According to ML-r2SCAN with HSE06's shift, amorphous Hf70Ti23Sr7 oxide (remark: a learned potential made the glass; this method failed a lab check) has an estimated Tauc gap energy E_T of 4.38 eV.

According to ML-r2SCAN with HSE06 band edges, AlAs(001) contacted by ZrPt₃ (remark: this method failed a lab check) has an n-type Schottky barrier of 0.88 eV.

At the ML-r2SCAN level, the (111) surface of Cs2S (Fm-3m) shows a γ_surf of 0.12 J m-2.

According to ML-r2SCAN+rVV10, Cl₆Fr₂LiLu (Fm-3m) has a formation energy from the elements of -2.49 eV/atom.

At the ML-r2SCAN+rVV10 with HSE06 band edges level, monolayer SnSe on Cu(100) (remark: this method failed a lab check) shows an n-type Schottky barrier of 0.57 eV.

According to ML-r2SCAN+rVV10, the Ca(001)–rock salt-structured TiC(001) interface (remark: this method failed a lab check) has a reversible work per unit area to separate the interface into two free surfaces of 1.48 J m-2.

At the ML-r2SCAN+rVV10 level, the V₂Te₃ homobilayer (remark: this method failed a lab check) shows an energy per unit area required to separate the layers of 0.343 J m-2.

According to ML-r2SCAN, amorphous Si80Al13Ta7 oxide (remark: a learned potential made the glass) has a ΔE_form of -2.93 eV/atom.

At the ML-r2SCAN level, ZnAlPS (R3m) shows an electronic dielectric permittivity ε_el (r2SCAN meta-GGA) of 6.38.

At the ML-r2SCAN level, Ga₆SnZn (P4/mmm) shows a bulk modulus K of 58 GPa.

At the ML-r2SCAN+rVV10 level, CuF₇Rb₄ (C2/m) shows an estimated bandgap energy of 0.98 eV.

At the ML model of the study of a defect (r2SCAN, against HSE06's band edges, with one trapped carrier's self-interaction removed) level, interstitial H in Sc2GeO5 (C2/c) (remark: further charges may be stable) shows an energy of formation of the defect with the Fermi energy at the gap centre, in the growth limit that favours it of 0.69 eV.

At the ML-r2SCAN level, As₄CeIn₅P₂ (Fm-3m) shows an estimated bandgap energy of 0.00 eV.

At the ML-r2SCAN level, a-Ge-Zr-N (31 at.% Zr and 24 at.% N, balance Ge) (remark: a learned potential made the glass) shows a per-atom formation energy of -0.62 eV/atom.

According to ML-r2SCAN+rVV10, a neutral Mn vacancy in Mn2HfS4 (P4122) (Mn-rich) has a defect formation energy of 2.95 eV.

At the ML-r2SCAN level, Cd2BrF3 (P-43m) shows a bulk modulus K of 71 GPa.

According to ML-r2SCAN, C₃N₉Y₄Zr₈ (R3m) has a ρ(300 K) of 21.8 micro-ohm cm.

At the ML-r2SCAN+rVV10 level, BiCuSb₂ (P4/nmm) shows a formation energy from the elements of 0.12 eV/atom.

According to ML-r2SCAN+rVV10, amorphous aluminum zirconium bismuth oxide (Zr/(Al+Zr+Bi) = 0.42, Bi/(Al+Zr+Bi) = 0.13) (remark: a learned potential made the glass) has a Young's modulus of 126 GPa.

According to ML-r2SCAN, C₁₀Mo₇TaTi₆(01-18) (R3m) has a H adsorption energy (r2SCAN) of -0.86 eV.

According to ML-r2SCAN, MnAl (P31m) has a G of 65 GPa.

At the ML-r2SCAN level, BeCaF₆Hg (P-31c) shows a conduction-band effective mass of 0.78 m0.

According to ML-r2SCAN+rVV10, As₁₄In₉La₂Sc₂Y₃ (P4mm) has a G of 36.7 GPa.

According to ML-r2SCAN+rVV10, an ErSb(100)/cubic GeTe(100) stack (remark: this method failed a lab check) has a work per unit area to separate the interface into two free surfaces of 0.74 J m-2.